Surrogate-model predictions for real and hypothetical materials (not simulated directly):

NaNb2AlFe2Ir2 [F-43m] by ML-r2SCAN -> absorptive part of the interband relative permittivity at 2 eV 21.2
Cu2Hg [I4/mmm] by ML-r2SCAN -> absorptive part of the interband relative permittivity at 2 eV 5.72